Within ML-r2SCAN, Gd3AuO6 (P-1) is found to have an ε(0) of 16.5.

Within ML-r2SCAN, Sr7ZrSi6O21 (R-3) is found to have an ε(0) of 11.8.

Within ML-r2SCAN, lithium hypophosphite (C2/c) is found to have an ε(0) of 3.97.

Rb3GdSi2O7 (Pmna) was studied in ML-r2SCAN, where its ε(0) equals 9.2.

SrZnNiO3 (C222_1) was studied in ML-r2SCAN+U and HSE06, where its ε(0) equals 13.0.

Li4MgHgS4 (C2/m) was studied in ML-HSEsol, where its ε(0) equals 13.6.

Within ML-r2SCAN and r2SCAN+rVV10, BaCaMgSbAs (Cmc2_1) is found to have an ε(0) of 15.7.

CsHoInAgS4 (R3m) was studied in ML-r2SCANh, where its ε(0) equals 12.4.

Within ML-r2SCAN, ZnNa6F8 (R-3) is found to have an ε(0) of 6.03.

RaPaNbO6 (P312) was studied in ML-r2SCAN, where its ε(0) equals 19.9.

Within ML-r2SCAN, Y3La5O12 (I-43m) is found to have an ε(0) of 18.1.

Within ML-r2SCAN+rVV10 and HSE06, ScPaS4 (C2/m) is found to have an ε(0) of 18.0.